Surrogate-model predictions

Fm-3m HgF2(110) on R-3m SmSI(0001) by estimated r2SCAN+rVV10 -> work of interfacial separation 0.28 J/m^2
I4/mmm Gd2BiO2(001) on Fm-3m NiSi2(111) by estimated r2SCAN+rVV10 -> work of interfacial separation 2.41 J/m^2
Cmcm TiSi2(001) on C2/c Ta2O5(111) by estimated r2SCAN+rVV10 (remark: this method failed a lab check: work of separation) -> work of interfacial separation 1.21 J/m^2
Ti2O (0001) (P-3m1) on top of NiSi2 (111) (Fm-3m) by estimated r2SCAN+rVV10 -> work of interfacial separation 3.99 J/m^2
Ni3Si (111) (Pm-3m) on top of KPrO2 (10-14) (R-3m) by estimated r2SCAN+rVV10 (remark: this method failed a lab check: work of separation) -> work of interfacial separation 0.99 J/m^2
TiN (100) (Fm-3m) on top of CaAgP (10-10) (P-62m) by estimated r2SCAN+rVV10 (remark: this method failed a lab check: work of separation) -> work of interfacial separation 1.14 J/m^2
Nb3Sn (111) (Pm-3n) on top of MgI2 (0001) (P-3m1) by estimated r2SCAN+rVV10 (remark: this method failed a lab check: work of separation) -> work of interfacial separation 0.61 J/m^2
Ti3Al (0001) (P63/mmc) on top of PrH2 (110) (Fm-3m) by estimated r2SCAN+rVV10 -> work of interfacial separation 2.09 J/m^2
P63/mmc Os(0001) on Fm-3m NaI(100) by estimated r2SCAN+rVV10 (remark: this method failed a lab check: work of separation) -> work of interfacial separation 0.54 J/m^2
Fm-3m Pd(100) on P63/mmc Mo2GaC(0001) by estimated r2SCAN+rVV10 -> work of interfacial separation 5.26 J/m^2
LaZn (100) (Pm-3m) on top of HfO2 (111) (Fm-3m) by estimated r2SCAN+rVV10 (remark: this method failed a lab check: work of separation) -> work of interfacial separation 1.45 J/m^2
P63/mmc Ta4AlC3(0001) on P-421c Pd4Se(001) by estimated r2SCAN+rVV10 -> work of interfacial separation 4.94 J/m^2
YSi2 (001) (I41/amd) on top of Cu2ZnGeTe4 (001) (I-4) by estimated r2SCAN+rVV10 (remark: this method failed a lab check: work of separation) -> work of interfacial separation 1.05 J/m^2
Pnma Ru4Si3(001) on Pm-3m YZn(100) by estimated r2SCAN+rVV10 -> work of interfacial separation 3.36 J/m^2
W (100) (Im-3m) on top of Cu (110) (Fm-3m) by estimated r2SCAN+rVV10 -> work of interfacial separation 4.35 J/m^2
Rh (111) coating on LaAlO3 (11−20) by estimated r2SCAN+rVV10 (remark: this method failed a lab check: a work of adhesion's change between two substrates) -> work of separation (WoS) 1.47 J/m^2
Co2B (101) (I4/mcm) on top of SrHfO3 (001) (Pnma) by estimated r2SCAN+rVV10 (remark: this method failed a lab check: work of separation) -> work of interfacial separation 1.67 J/m^2
As2Se3 (010) (P21/c) on top of Ca3SnO (110) (Pm-3m) by estimated r2SCAN+rVV10 -> work of interfacial separation 1.35 J/m^2
TiGe2 (111) (Fddd) on top of WP2 (021) (Cmc21) by estimated r2SCAN+rVV10 -> work of interfacial separation 1.43 J/m^2
LaGa2 (0001) (P6/mmm) on top of Th (111) (Fm-3m) by estimated r2SCAN+rVV10 -> work of interfacial separation 2.7 J/m^2
Pt2Si3 (0001) (P63/mmc) on top of CdAs2 (100) (I4122) by estimated r2SCAN+rVV10 (remark: this method failed a lab check: work of separation) -> work of interfacial separation 1.05 J/m^2
InP (110) (F-43m) on top of CuAlTe2 (001) (I-42d) by estimated r2SCAN+rVV10 -> work of interfacial separation 0.8 J/m^2
Pm-3m SmRh(110) on I4/mmm Ca4Sb2O(001) by estimated r2SCAN+rVV10 (remark: this method failed a lab check: work of separation) -> work of interfacial separation 1.07 J/m^2
Cu3TaTe4 (110) (P-43m) on top of AlInAs2 (112) (P-4m2) [zincblende (110)] by estimated r2SCAN+rVV10 -> work of interfacial separation 0.7 J/m^2
SiS2 (010) (Ibam) on top of Bi2MoO6 (110) (Pca21) by estimated r2SCAN+rVV10 -> work of interfacial separation 0.24 J/m^2
La (001) coating on TaN-terminated ε-TaN-type TaN (0001) by estimated r2SCAN+rVV10 (remark: this method has passed no lab check, and failed one on pairs that react) -> work of separation (WoS) 3.44 J/m^2
K2PdCl4 (111) (P4/mmm) on top of CaHI (001) (P4/nmm) by estimated r2SCAN+rVV10 -> work of interfacial separation 0.16 J/m^2
Fm-3m HfB12(110) on Fd-3m HfMo2(100) by estimated r2SCAN+rVV10 -> work of interfacial separation 5.59 J/m^2
Pd (111) (Fm-3m) on top of SiO2 (10-11) (P3221) by estimated r2SCAN+rVV10 (remark: this method failed a lab check: work of separation) -> work of interfacial separation 2.01 J/m^2
WSi2 (110) (I4/mmm) on top of K2Pt (111) (Fm-3m) by estimated r2SCAN+rVV10 (remark: this method failed a lab check: work of separation) -> work of interfacial separation 0.71 J/m^2
Ir (111) (Fm-3m) on top of NbGa3 (101) (I4/mmm) by estimated r2SCAN+rVV10 -> work of interfacial separation 4.52 J/m^2
TiGe2 (111) (Fddd) on top of MgAg (110) (Pm-3m) by estimated r2SCAN+rVV10 -> work of interfacial separation 1.62 J/m^2